compound; symmetry; case; method; remark; result
GaNi4Ru3; I4/mmm; neutral Ni vacancy (V_Ni), Ni-rich chemical potentials; ML-r2SCAN meta-GGA; -; formation energy 1.42 eV
amorphous Sb45W23Te32; -; -; ML-r2SCAN+rVV10; a learned potential made the glass; density 7.47 g/cm³
Ti8CoIr2; I4/mmm; -; ML-r2SCAN meta-GGA; -; predicted band gap 0.00 eV
Rh4BaB4; P4_2/n; -; ML-r2SCAN meta-GGA; -; plasma frequency 2.92 eV
AgMg(110)–LiF(001) (rock salt type) interface; -; -; ML-r2SCAN+rVV10 with HSE06 band edges; -; electron barrier 5.03 eV
Zn2CaSe3; Cc; (111) surface; ML-r2SCAN+rVV10; -; ionization potential 5.60 eV
Ca3SnO; Pm-3m; Sn vacancy, in the growth that favours it most; ML-r2SCAN with HSE06 band edges; further charges may be stable; formation energy with Fermi level in mid gap 1.61 eV
Cr2Co10CuAg; I-42m; -; ML-r2SCAN meta-GGA; -; resistivity at 300 K 21.6 μΩ cm
Cs2BeS2; Pbam; -; ML-HSE06 hybrid DFT; -; predicted band gap 3.94 eV
amorphous Ge43Si8Sb3Se35Te11; -; -; an ML model of a learned potential; -; density 4.60 g/cm³
amorphous Ni45Zr21Ti19P15; -; -; ML-r2SCAN meta-GGA; "a learned potential made the glass; the modulus is about 15% above a fully relaxed glass's"; Young's modulus 127 GPa
InMg2PN4; I-42m; temperature: 300; ML-r2SCAN meta-GGA; -; mean lattice thermal conductivity with one isotope of each element at 300 K by the Boltzmann equation in r2SCAN 42 W/(m K)
Ag4ZrSc2; C2/m; -; ML-r2SCAN meta-GGA; -; predicted band gap 0.00 eV
NaTaO3–BiAlO3 heterointerface on a (001) CaTiO3 substrate; -; -; an ML model of a dielectric-dependent hybrid+SOC; this method failed a lab check; electron barrier from the first layer into the second -0.58 eV
SnYTlBr6; P-31c; -; ML-r2SCAN+rVV10; without LO-TO splitting; highest zone-center phonon 195 cm-1
K3LaAg6P4S13; P21; K migration by the vacancy mechanism, charge: 3, path: the easiest; ML-r2SCAN+rVV10 on a learned potential's paths; -; migration barrier 0.66 eV